Properties predicted by machine learning for real and hypothetical materials (not calculations)

compound  symmetry  theory  result
hexagonal rubidium lithium arsenide (Rb5LiAs2)  P63/mmc  ML-r2SCAN+rVV10  hole density-of-states effective mass 6.9 m_e
orthorhombic NH4VO3  Pbcm  ML-HSE06  α_e 8.3 Å³ per formula unit